Formula & Space group & System & Method & Remark & Result \\
\hline
Zr$_{4}$TaC$_{4}$ (120) surface & I4/m & - & ML-r2SCAN & - & surface formation energy 2.08 J/m2 \\
CoAm$_{4}$N$_{5}$ & I4/m & - & ML-HSE06 & - & estimated E$_{g}$ 0.00 eV \\
YGa$_{2}$ (101) surface & I4$_{1}$/amd & - & ML-r2SCAN & - & work function 3.70 eV \\
LaAl0.25Sc0.75O3/KTaO3 on PbHfO3(001) & - & - & an ML model of a dielectric-dependent hybrid+SOC & this method failed a lab check & valence band offset (first layer relative to the second layer) -0.12 eV \\
Y$_{2}$Pt$_{9}$Sb & P4/mmm & - & ML-r2SCAN & without LO-TO splitting & maximum zone-center phonon frequency (no LO-TO splitting) 204 cm⁻¹ \\
Ca$_{5}$As$_{3}$ & P6$_{3}$/mcm & neutral Ca monovacancy (V$_{Ca}$), Ca-rich conditions & ML-r²SCAN+rVV10 & - & formation energy 1.57 eV \\
Mg$_{31}$NiO$_{32}$ & Pm$\bar{3}$m & at T = 300 K & ML-r²SCAN+U & - & lattice thermal conductivity without isotope scattering 41 W/mK \\
double-layer BiOI & - & - & ML-r²SCAN+rVV10 & this method failed a lab check & work of separation W$_{sep}$ 0.270 J/m2 \\
PdAs$_{2}$O$_{6}$ & Pmna & - & ML-r2SCAN & - & m$_{h}$ 6.1 m_e \\
InP/Al0.6875Ga0.3125As on GaAs(001) & - & - & ML-HSE06+SOC & this method failed a lab check & conduction band offset (second layer relative to the first layer) 0.46 eV \\
Sr$_{6}$Pb$_{12}$(OH)$_{4}$S$_{15}$Br$_{2}$ & Cm & - & ML-HSEsol & without LO-TO splitting & maximum zone-center phonon frequency (no LO-TO splitting) 2951 cm⁻¹ \\
LaSn$_{3}$(100) deposited on GaPO$_{4}$(0001) & - & - & ML-r²SCAN+rVV10 with HSE06 band edges & this method failed a lab check & electron injection barrier 1.92 eV \\
Cr$_{17}$Se$_{24}$ (1$\bar{1}$0) surface & P1 & - & an ML model of the study of adsorption in HSE06 (starting from r²SCAN's structures) & - & adsorption energy E$_{ads}$ of H at the HSE06 level 0.01 eV \\
Rb$_{4}$LaPu$_{3}$O$_{12}$ & Im$\bar{3}$m & - & ML-HSE06 & - & estimated E$_{g}$ 2.31 eV \\
a-Si$_{79}$C$_{21}$ (ρ = 2.516 g/cm³) & - & - & ML-r²SCAN+rVV10 & a learned potential made the glass & E 153 GPa \\
BaV$_{2}$O$_{6}$ (100) surface & Fddd & from the bulk band edges & ML-HSE06 & - & ionization potential (IP) 8.80 eV \\
amorphous 28.9Ta$_{2}$O$_{5}$–53.9TiO$_{2}$–14.5SiO$_{2}$–2.6La$_{2}$O$_{3}$ (mol%) & - & - & ML-r²SCAN+rVV10 & a learned potential made the glass & mass density 5.71 g/cc \\
Rh$_{5}$Ga$_{3}$P & P6$_{3}$/mcm & - & ML-r2SCAN & - & plasma frequency ω$_{p}$ 3.32 eV \\
Ga$_{0.1875}$In$_{0.8125}$As/In$_{0.0625}$Al$_{0.9375}$As$_{0.3125}$Sb$_{0.6875}$ heterostructure, strained to InAs (001) & - & - & ML-HSE06+SOC & this method failed a lab check & valence band offset (first layer relative to the second layer) -0.05 eV \\
Sn5O9 & P-1 & (10-2) surface & ML-r²SCAN+U & - & ionization potential (IP) 6.14 eV \\
In$_{0.0625}$Ga$_{0.9375}$As$_{0.4375}$P$_{0.5625}$/GaAs$_{0.5}$P$_{0.25}$Sb$_{0.25}$ heterostructure, strained to ZnSe (001) & - & - & ML-HSE06+SOC & this method failed a lab check & valence band offset (first layer relative to the second layer) -0.47 eV \\
BiBr$_{2}$I & C2/m & - & ML-HSE06+D3 & - & formation energy per atom -0.67 eV per atom \\
a-H$_{25}$N$_{39}$B$_{25}$Si$_{11}$ (ρ = 1.727 g/cm³) & - & - & ML-r²SCAN+rVV10 & a learned potential made the glass & per-atom formation energy -0.78 eV per atom \\
Ba$_{2}$SrAl$_{6}$O$_{12}$ & R$\bar{3}$c & - & ML-r2SCAN & without LO-TO splitting & maximum zone-center phonon frequency (no LO-TO splitting) 973 cm⁻¹ \\